Calculated results with some random noise added

We ran approximate HSE06 on C on O's site next to interstitial H in Hf0.5Zr0.5O2 in hafnia's polar orthorhombic form, with Hf and Zr in alternate (001) planes and found that its transition level below conduction band (+5/+3) is 3.32 eV.
When one P atom in place of a host Se atom as a nearest neighbour of one O atom in place of a host Se atom in 2H-WSe2 is calculated with approximate HSE06, the distance of the 0/-1 level below the conduction band is 1.9 eV.
When Al substituting for Ti adjacent to substitutional N on the O site in anatase TiO2 is calculated with approximate HSE06, the +4/+1 level below the conduction band minimum is 1.63 eV.
When substitutional Ca on the Hf sublattice paired with Sr in place of one Hf atom in monoclinic HfO2 is calculated with approximate HSE06 (remark: the host may rearrange around Ca_Hf–Sr_Hf(0); the host may rearrange around Ca_Hf–Sr_Hf(-1)), the energy of the 0/-1 transition below the conduction band bottom is 5.2 eV.